According to ML-r²SCAN with hybrid band edges, amorphous BaO/Ga2AsP (remark: a learned potential made the glass; this method failed a lab check) has a conduction-edge offset (BaO minus Ga2AsP) of 0.60 eV.